Estimates, from a fitted model

# ML-estimated melting point [K]; ML-estimated Debye characteristic temperature [K]; ML-estimated thermal conductivity [W/(cm K)]; ML-estimated bulk modulus [GPa]; ML-estimated enthalpy of formation [eV/atom]
K3LaCl6, 939 195 0.0104 17.4 -2.4
Ca0.77Cd0.23F2, 1504 444 0.0300 87 -3.8
Mn₅Te₆, 1203 187 0.0218 31.6 -0.50
Hg₉La₂₆Ru₈, 1045 151 0.0072 53 -0.41
Ca₀.₇₁Sr₀.₂₉F₂, 1555 452 0.0407 77 -4.2
O₇Si₂Tl₄Zn, 1088 223 0.0118 46.8 -1.9
Be₃Eu₂F₁₀, 1062 357 0.0255 53 -3.8
Ga₂Ni₃Se₂, 1032 268 0.093 82 -0.46
NiSn₃, 825 248 0.310 84 -0.19
Gd6CaZnTi3O17, 2118 459 0.0195 163 -3.5
ScSe₃Tm, 1713 245 0.0149 63 -2.0
Br₄Pt, 510 126 0.0139 16.3 -0.36
H₆HgTl₄, 406 121 0.0343 19.0 0.17
PrScSi, 1896 318 0.052 67 -0.75
AlC, 2133 849 0.243 181 -0.17
Ge₄Sc₅, 1818 385 0.0248 94 -0.9
HgIn₂O₄, 1652 296 0.067 155 -1.5
BaK₃O₁₀P₃, 1223 341 0.0130 38.4 -2.8
SrMn3F8, 1280 378 0.0205 76 -3.3
Cl₆Cs₃Gd, 1044 148 0.0078 16.3 -2.4
Ca₀.₃₆Sr₀.₆₄F₂, 1578 406 0.0378 72 -4.2
Cl₅I (Cmc2₁, no. 36), 319 141 0.0071 8.9 -0.32
SrGa2GeSe6, 1126 220 0.0070 38.7 -1.0
SbTe, 846 172 0.0105 38.0 -0.12
La10S14O (I41/acd), 1944 281 0.0144 76 -2.6
Al₂AuCa, 1347 314 0.324 77 -0.58
Cl₂₁Gd₃K₉Y, 948 207 0.0099 20.5 -2.4
Zn13Y, 1025 370 0.473 87 -0.21
Cr3As, 1603 430 0.064 126 -0.25
Ag₃BBr₁₂Cs₆, 644 103 0.00269 13.1 -1.4
Fe₀.₈₈₃₆Tl₀.₀₅₆₄O, 1509 445 0.0386 161 -1.5
Ce2Pd3Si5, 1641 340 0.0435 125 -0.9